These calculated values have been blurred a little, so none is exact

## diamond cubic Si (space group Fd-3m), In occupying one Si site in the first coordination shell of one Li atom in an interstitial position
approximate HSE06 results
binding energy (positive if they attract) (In_Si(-1) + Li_i(+1) → In_Si–Li_i(0)): 0.66 eV

## argutite (GeO2), interstitial H next to interstitial H
approximate HSE06 results
binding energy when E_F lies at the valence band's top: 0 eV

## β-Ga2O3, Be on Ga's site next to In on Ga's site
approximate HSE06 results
distance of the 0/-1 level below the conduction band: 3.08 eV

## monoclinic HfO2, first-neighbour pair formed by the O vacancy and the Lu-on-Hf substitution
approximate HSE06 results
reaction energy gain for Lu_Hf(-1) + v_O(0) → Lu_Hf–v_O(-1): -0.45 eV

## ZrSiO4, Co in interstitial configuration carrying total charge +1, zircon-type, unpaired electrons: 2
approximate r2SCAN results
remark: By the program's test, r2SCAN's top is a crossing of two electronic states, and not a smooth saddle
diffusion barrier (along [0 0 1]): 0.58 eV

## GaAs (space group F-43m), substitutional Be on the Ga sublattice diffusing with a Ga vacancy carrying total charge -4, zinc-blende
approximate HSE06 results
remark: The guest and the vacancy have formal charges of one sign, so they may repel, and be kept together only by the definition
migration barrier (in all three dimensions): 2.52 eV

## α-Al2O3, C_O-C_O complex
approximate HSE06 results
remark: C_O–C_O(-4) may not be converged; a level of C_O–C_O may be missing
ε(-2/-4) referenced to the valence band edge: 5.72 eV

## wurtzite AlN, Ge_Al-V_N complex
approximate HSE06 results
position of the +3/+2 level above the VBM: -0.21 eV

## wurtzite GaN, Mo_int(+3), unpaired electrons: 3
approximate r2SCAN results
remark: If the spin changes on the way, to 1 unpaired electrons, the barrier in r2SCAN could be as low as 1.70 eV; If the spin changes on the way, to 1 unpaired electrons, the barrier in HSE06 could be as low as 1.93 eV
migration enthalpy (within the (0 0 1) plane): 1.77 eV

## InGaZnO4 (space group P2/m), Zn_Ga substitution paired with an extra, interstitial hydrogen atom, an ordered alloy
approximate HSE06 results
binding energy with the Fermi level at the conduction band's bottom: 0.95 eV

## rutile SnO2 (space group P42/mnm), substitutional N on the O sublattice beside In replacing a Sn atom
approximate HSE06 results
remark: In_Sn–N_O(+4) may not be converged
E(+4/+3) − E_VBM: 1.33 eV

## 4H-SiC, O on C's site next to P on Si's site
approximate HSE06 results
location of ε(+3/+2) above the valence band edge: -0.29 eV

## MgO (space group Fm-3m), interstitial Zn diffusion, rock-salt, charge +2
approximate r2SCAN results
migration barrier (in all three dimensions): 0.76 eV

## HfZrO4 (space group Pc), Sc occupying one Hf site as a nearest neighbour of the La-on-Hf substitution, an ordered alloy
approximate HSE06 results
remark: the host may rearrange around La_Hf–Sc_Hf(0)
pair binding energy at total charge 0: 1.05 eV

## C (space group Fd-3m), vacancy on the C site beside substitutional Al on the C sublattice
approximate HSE06 results
remark: Al_C–v_C(-3) may not be converged
binding energy of the complex formed via Al_C(-1) + v_C(-2) → Al_C–v_C(-3): 7.38 eV

## SnO (space group P4/nmm), migration of interstitial iron, tetragonal, charge +1, unpaired electrons: 3
approximate r2SCAN results
migration energy (within the (0 0 1) plane): 1 eV

## HfSiO4 (space group I41/amd), boron on the silicon site paired with phosphorus on the silicon site
approximate HSE06 results
binding energy (positive if they attract) (B_Si(-1) + P_Si(+1) → B_Si–P_Si(0)): 0.21 eV

## BAs (space group F-43m), Al in interstitial configuration carrying total charge +3, zinc-blende
approximate r2SCAN results
kinetic barrier to long-range diffusion (in all three dimensions): 1.87 eV

## germanium, nearest-neighbor pair of a Li_i interstitial and carbon on the germanium site
approximate HSE06 results
binding energy for E_F pinned at mid-gap: -0.13 eV

## C-type Y2O3, missing O atom beside Zr in place of one Y atom
approximate HSE06 results
E_C − ε(0/-1): 0.36 eV

## bulk 2H-WSe2, interstitially diffusing Br in charge state +1
approximate HSE06 results
diffusion barrier (within the (0 0 1) plane): 0 eV

## monoclinic ZrO2, complex of Sc at a site normally held by Zr and the Si_Zr substitutional defect at nearest-neighbour separation
approximate HSE06 results
complex binding energy for total charge -1: 0.61 eV

## Si2N2O (space group Cmc21), Ru atom at an interstitial site carrying total charge +1, orthorhombic, unpaired electrons: 3
approximate HSE06 results
energy barrier for diffusion (excluding formation) (along [0 0 1]): 0.4 eV

## bulk hexagonal BN, C-on-B substitution directly beside one H atom in an interstitial position
approximate HSE06 results
transition level above valence band (+2/0): 1.22 eV